Machine-learning estimates, not calculations

Q: What does estimated HSE06 give for a vacancy of O next to interstitial N in monoclinic HfO2?
A: The Fermi-level-dependent binding energy at mid-gap is 2.39 eV.

Q: What does ML-predicted hybrid DFT (HSE06) give for Ga on Si's site next to vanadium (V, which isn't a vacancy) on C's site in 4H-SiC in P63mc?
A: The association energy for Ga_{Si}′ + vanadium_{C}• ⇌ (Ga_{Si}-vanadium_{C})× (energy cost of separating the pair) is 1 eV.

Task: estimate the surrogate HSE06 result for the F_Se-Fe_i complex in zinc-blende ZnSe (remark: shallow levels aren't counted).
Answer: location of ε(0/-1) above the valence band edge 2.23 eV

Task: estimate the ML-estimated HSE06 result for a nearest-neighbor pair of interstitial Mn and Ca on the Zr site in monoclinic ZrO2.
Answer: binding energy with the Fermi level at the conduction band's bottom -0.08 eV

Task: estimate the estimated HSE06 result for one Ca atom in place of a host In atom directly beside Zn on the In sublattice in bixbyite In2O3 in Ia-3.
Answer: binding energy for all-neutral constituents 1.09 eV

Task: estimate the ML-estimated r2SCAN result for Mo migration by the interstitial mechanism in Ga2O3 in C2/m (β-phase, charge +3).
Answer: migration barrier 1.35 eV

Q: What does ML-HSE06 give for Sn on Si's site next to interstitial Fe in β-Si3N4 (remark: shallow levels aren't counted)?
A: The E(-1/-2) − E_VBM is 4.39 eV.

Q: What does estimated HSE06 give for an extra, interstitial Li atom beside a Co interstitial in zinc-blende SiGe in F-43m (an ordered alloy) (remark: shallow levels aren't counted)?
A: The thermodynamic +1/0 level above the valence band is 1 eV.